Approximate values from a learned model (not simulated directly).

HfCa in P-6m2 by ML-DFT-r2SCAN => formation energy 0.17 eV per atom
Zr2CoIr3P4 in P-4m2 by ML-DFT-r2SCAN => formation energy -0.90 eV per atom
Mn3Rh4Ga in I4/mmm by ML-DFT-r2SCAN => formation energy -0.55 eV per atom
V2Mo3H in I-4m2 by ML-DFT-r2SCAN => formation energy -0.12 eV per atom
Hf3AlSi2 in Cmcm by ML-DFT-r2SCAN => formation energy -0.72 eV per atom
Ho3BeGe2Pt16S in R3m by ML-DFT-PBEsol => formation energy -0.73 eV per atom
FePt6 in R-3m by ML-DFT-r2SCAN => formation energy -0.11 eV per atom
CoTiWO6 in P-31c by ML-DFT-r2SCAN => formation energy -2.38 eV per atom
Na2Ag4Pb3I10BrCl in P-1 by ML-r2SCAN+rVV10 => formation energy -0.74 eV per atom
Nb6V4Sb5Te10 in P-4m2 by ML-r2SCAN+rVV10 => formation energy -0.46 eV per atom
MnAl2Co4Si in P2_1/m by ML-DFT-r2SCAN => formation energy -0.45 eV per atom
FrTl3Ca8CoTa10AsO39 in P1 by ML-DFT-r2SCAN => formation energy -2.83 eV per atom
HgCr2Se4 in Fd-3m by ML-DFT-r2SCAN => formation energy -0.70 eV per atom
Nb2O5 in Imma by ML-r2SCAN+rVV10 => formation energy -2.86 eV per atom
Ta2WIr in Fm-3m by ML-DFT-r2SCAN => formation energy -0.36 eV per atom
CsLu(AsO4)F in Pna2_1 by ML-HSEsol => formation energy -2.61 eV per atom
SrCdC2 in P2_1/c by ML-DFT-r2SCAN => formation energy -0.14 eV per atom
La4YS7 in Cm by ML-r2SCANh => formation energy -2.53 eV per atom
V12Al3Sn in Pmmm by ML-DFT-r2SCAN => formation energy -0.16 eV per atom
BaLaAu2As2 in P-3m1 by ML-r2SCAN+rVV10 => formation energy -1.14 eV per atom
Pb4HfMo3O15 in P2_1 by ML-r2SCAN+U => formation energy -2.09 eV per atom
CrHgF7 in P2/c by ML-r2SCAN+U+rVV10 => formation energy -2.00 eV per atom
Au2SbSe3 in P1 by ML-r2SCAN+rVV10 => formation energy -0.09 eV per atom
Pd2Ag5Au5 in C2/m by ML-DFT-r2SCAN => formation energy -0.09 eV per atom
Sc12Ta7SiMoN20 in I4mm by ML-DFT-r2SCAN => formation energy -1.75 eV per atom
Ni3Fe2Ga2 in R3m by ML-DFT-r2SCAN => formation energy -0.23 eV per atom
CaPrB3 in Cmcm by ML-DFT-r2SCAN => formation energy -0.29 eV per atom
Cu2HgBNO3 in Cm by ML-r2SCANh => formation energy -0.84 eV per atom
Rh4Au3As in R-3m by ML-DFT-r2SCAN => formation energy -0.04 eV per atom
MgTi2GeO6 in R3 by ML-DFT-r2SCAN => formation energy -2.78 eV per atom
Al15VRu8O48 in P312 by ML-DFT-HSE06 => formation energy -2.06 eV per atom
Mg2W3O8 in Cm by ML-r2SCAN+U => formation energy -2.32 eV per atom